None of the values below was calculated or measured; each is a machine-learned estimate of what the named method would yield. Some random noise has been added.

Note that the ML-r2SCAN relaxed work of separation (cost per unit area of detaching the film, with the impurity on the more favourable face) for Ag(111) on Nb2O5(111) (B-type pentoxide structure) with 3.0e14 atoms/cm² of O between them (remark: not checked against measurements) is about 0.94 J/m².
Based on ML-r2SCAN, the work of separation (relaxed separated slabs minus the joined interface, per unit area, with the impurity on its preferred side) for the Mo(110)/pseudobrookite-type Ta3N5(110) boundary decorated with Cl at a dose of 5.3e14 cm^-2 (remark: not checked against measurements) is estimated at 0.1 J/m².
The ML-r2SCAN functional places the relaxed separation work for the Ir(111)/rock salt-type VN(001) interface with Mn at an areal density of 9.8 nm^-2 (remark: not checked against measurements) at about 3.52 J/m².
Property: relaxed separation work; system: Pt(001) on rock salt-type MgO(110) with 0.45 ML of F between them (remark: not checked against measurements); ML-r2SCAN value: 1.2 J/m².
For a film of Ni(111) on HfSiO4(100) (zircon structure) with 2.6e14 atoms/cm² of Mn at the interface (remark: this method failed a lab check: a work of adhesion's change between two substrates), we find the ML-r2SCAN+rVV10 work of separation after relaxation to be 1.1 J/m².
For a system consisting of the Sb(0001)/ZrO2-ended BaZrO3(001) (cubic perovskite structure) boundary decorated with Cr at an areal density of 4.9 nm^-2 (remark: this method failed a lab check: a work of adhesion's change between two substrates), the ML-r2SCAN+rVV10 relaxed work of separation (cost per unit area of detaching the film, with the impurity on the more favourable face) is 1.0 J/m2.
The relaxed film-substrate work of separation obtained with ML-r2SCAN for Sn(100) in contact with TiSi2(010) (C49 structure) across an interface containing F at 1.25 monolayer coverage (remark: not checked against measurements) is 0.2 J/m2.
For Cd(0001) in contact with ZrO2(101) (tetragonal zirconia structure) across an interface containing 0.83 ML of C (remark: this method failed a lab check: a work of adhesion's change between two substrates), we find the ML-r2SCAN+rVV10 impurity-modified work of separation to be 0.2 J/m².
Question: For Sc(0001) on spinel-type MgAl2O4(001) with F at a coverage of 1 ML trapped beneath the film (remark: this method failed a lab check: a work of adhesion's change between two substrates), what is the relaxed separation work in ML-r2SCAN+rVV10? Answer: 0.41 J/m2.
In this work, the relaxed work of separation (cost per unit area of detaching the film, with the impurity on the more favourable face) for Cu(111)/MnP-type NiGe(011) with 1.1e15 atoms/cm² of F between film and substrate (remark: this method has passed no lab check, and failed one on pairs that react) at the ML-r2SCAN+rVV10 level is about 0.9 J/m².
